Learned estimates of DFT results for real and hypothetical materials.

ML-r²SCAN+rVV10 with HSE06 band edges run on tetragonal Zn3P2(001) grown on rhombohedral RbLaS2(10-14), lattice match 2 finished: valence offset (film less substrate) = 2.45 eV
ML-r²SCAN+rVV10 with HSE06 band edges run on trigonal MgI2(0001) grown on rhombohedral Bi2GeTe4(0001) finished: valence offset (film less substrate) = -1.68 eV
ML-r²SCAN+rVV10 with HSE06 band edges run on eulytite-type Bi4Ge3O12(100) grown on cubic CdSe(110) finished: valence offset (film less substrate) = -1.54 eV
ML-r²SCAN+rVV10 with HSE06 band edges run on cubic Mg2Sn(111) grown on orthorhombic Sr2In2O5(100), lattice match 2 finished: valence offset (film less substrate) = 1.78 eV
ML-r²SCAN+rVV10 with HSE06 band edges run on C2/c CaAl4O7(11-1) on Pca21 Bi2MoO6(100) finished: valence offset (film less substrate) = -0.15 eV
ML-r²SCAN+rVV10 with HSE06 band edges run on Fm-3m PbSe(110) on I41/amd Mg2NF(001) finished: valence offset (film less substrate) = 0.98 eV
ML-r²SCAN+rVV10 with HSE06 band edges run on rhombohedral KSmS2(0001) grown on orthorhombic RbO(011) (remark: 4f levels left out) finished: valence offset (film less substrate) = -0.56 eV
ML-r²SCAN+rVV10 with HSE06 band edges run on tetragonal BiOBr(001) grown on rhombohedral Ba3As2O8(01-12) finished: valence offset (film less substrate) = -0.57 eV
ML-r²SCAN+rVV10 with HSE06 band edges run on P42/nmc ZrO2(100) on P63mc CdSe(10-10) finished: valence offset (film less substrate) = -2.19 eV
ML-r²SCAN+rVV10 with HSE06 band edges run on Cmc21 Ca3Ti2O7(100) on I41/amd NbBO4(110) finished: valence offset (film less substrate) = 1.38 eV
ML-r²SCAN+rVV10 with HSE06 band edges run on cubic Li2S(110) grown on cubic SiGe(110) finished: valence offset (film less substrate) = -3.05 eV
ML-r²SCAN+rVV10 with HSE06 band edges run on Fm-3m K2PdCl6(110) on Cmc21 Bi2SiO5(110) finished: valence offset (film less substrate) = -1.35 eV